Approximate values from a learned model for materials that may not exist (not first-principles results)

With ML-r²SCAN, we obtain for amorphous Hf62B21C6Ni11 (remark: a learned potential made the glass) a formation energy of -0.31 eV atom⁻¹.
Calculations on an O self-interstitial (O_i) in monoclinic Ba2Ge3O8 in No. 12 (under the most favorable growth conditions for the defect) with ML-r²SCAN with HSE06 band edges (remark: further charges may be stable) yield a formation energy ΔE_f with the Fermi level at the center of the bandgap of 1.98 eV.
Calculations on Ag3Sr on amorphous HfSiO4 with 7 O/nm² between them with ML-r²SCAN (remark: a learned potential made the glass) yield a W_sep (unrelaxed) of 2.30 J/m^2.
With ML-r²SCAN, we obtain for hexagonal Ba4CuN3 (20-23) in No. 187 a surface energy γ of 0.41 J/m^2.